Machine-learning estimates, not calculations

Crystal  Method  Remark  Work of separation [J/m²]
PtGe₂(110)/Rb₂Te(110) junction  ML-r2SCAN+rVV10  this method failed a lab check: work of separation  0.68
NdZn(110)/Ba₂ZnSb₂(110) junction  ML-r2SCAN+rVV10  this method failed a lab check: work of separation  0.92
CaSe(100)/Ba₂MgWO₆(100) junction  ML-r2SCAN+rVV10  -  1.38
interface between Zn(0001) and In₂O₃(110) (bixbyite type)  ML-r2SCAN+rVV10  this method failed a lab check: a work of adhesion's change between two substrates  1.24
HfW₂(110)/CdTe(110) junction  ML-r2SCAN+rVV10  this method failed a lab check: work of separation  2.15
Pnnm FeSe2(101) on Pm-3m SrTiO3(110)  ML-r2SCAN+rVV10  -  0.82
interface between Hf(0001) and Ti-ended Mn5Si3-structured Ti₅Si₃(0001)  ML-r2SCAN+rVV10  this method has passed no lab check, and failed one on pairs that react  3.3
Ru(0001)/Cu₂GeSe₃(010) junction  ML-r2SCAN+rVV10  this method failed a lab check: work of separation  2.25
RuAl(110)/Fe(110) junction  ML-r2SCAN+rVV10  -  4.36
RbTbSe₂(101̄4)/SrCaSi(001) junction  ML-r2SCAN+rVV10  -  0.73
Mg(101̄1)/Nd₂O₂Te(103) junction  ML-r2SCAN+rVV10  this method failed a lab check: work of separation  0.82
interface between Pb(111) and antifluorite-structured Na₂O(111)  ML-r2SCAN+rVV10  this method failed a lab check: a work of adhesion's change between two substrates  0.43
orthorhombic perovskite BaTiO₃(010)/ScAlN₂(100) [wurtzite (11-20)] junction  ML-r2SCAN+rVV10  -  2.04
GeSe(001)/TlCl(110) junction  ML-r2SCAN+rVV10  -  0.28
interface between Al₃Sc(111) and N-ended ε-Fe2N-structured Ta₂N(112̄1)  ML-r2SCAN+rVV10  this method has passed no lab check, and failed one on pairs that react  2.39
TiS₂(0001)/tetragonal GeO₂(110) junction  ML-r2SCAN+rVV10  -  0.27
P-31c Ti3O(10-11) on Im-3m Mo(110)  ML-r2SCAN+rVV10  -  4.4
Pd₃B(001)/ZrRu(110) junction  ML-r2SCAN+rVV10  -  4.07
TiRu(111)/Pt(100) junction  ML-r2SCAN+rVV10  -  5.66
Pnma SrY2O4(100) on R-3m NaLuS2(0001)  ML-r2SCAN+rVV10  -  0.85
ThSe(100)/monoclinic Ga₂O₃(100) junction  ML-r2SCAN+rVV10  this method failed a lab check: work of separation  0.93
P63/mmc CrSb(10-10) on Cmcm HfSi2(021)  ML-r2SCAN+rVV10  -  1.98
monoclinic MoO₂(100)/NbTe₂(201̄) junction  ML-r2SCAN+rVV10  -  0.5
FeNi₃(111)/rhombohedral MoS₂(0001) junction  ML-r2SCAN+rVV10  this method failed a lab check: work of separation  1.45